Estimated by a model fitted to DFT

Q: What does ML-predicted r2SCAN+rVV10 give for CuAu (101) on top of YAlO3 (100) (orthorhombic perovskite structure) (remark: this method failed a lab check: a work of adhesion's change between two substrates)?
A: The ideal work of separation is 1.1 J/m2.

Q: What does ML-predicted r2SCAN+rVV10 give for TiGa3 (001)/TiSi2 (111) [Fddd]?
A: The ideal work of separation is 2.5 J/m2.

Q: What does ML-predicted r2SCAN+rVV10 give for ScGe (001)/CaCO3 (10-14) (remark: this method failed a lab check: work of separation)?
A: The ideal work of separation is 1.2 J/m2.

Q: What does ML-predicted r2SCAN+rVV10 give for RuAl (111)/cubic TaN (100)?
A: The ideal work of separation is 4.1 J/m2.

Task: estimate the ML-predicted r2SCAN+rVV10 result for VN (100)/WC (10-11).
Answer: ideal work of separation 3.6 J/m2

Q: What does ML-predicted r2SCAN+rVV10 give for BaS3 (101)/PbI2 (0001) [4H polytype]?
A: The ideal work of separation is 0.2 J/m2.

Task: estimate the ML-predicted r2SCAN+rVV10 result for NdGa2 (10-12)/HfIr3 (110).
Answer: ideal work of separation 4.3 J/m2

Q: What does ML-predicted r2SCAN+rVV10 give for Fe (100)/Al (111)?
A: The ideal work of separation is 4.2 J/m2.

Q: What does ML-predicted r2SCAN+rVV10 give for monoclinic MoO2 (100)/ScPt (111)?
A: The ideal work of separation is 2.2 J/m2.

Q: What does ML-predicted r2SCAN+rVV10 give for P-62m Pd2Si(11-21) on P6/mmm TaB2(0001)?
A: The ideal work of separation is 4 J/m2.

Task: estimate the ML-predicted r2SCAN+rVV10 result for BaGeF6 (11-20)/hexagonal CdSe (10-10).
Answer: ideal work of separation 0.3 J/m2

Task: estimate the ML-predicted r2SCAN+rVV10 result for Cu3Al (100)/FeRh (110).
Answer: ideal work of separation 3.7 J/m2